According to ML-DFT-r2SCAN, CaPO3 (P21/c) has a ΔE_f of -2.83 eV per atom.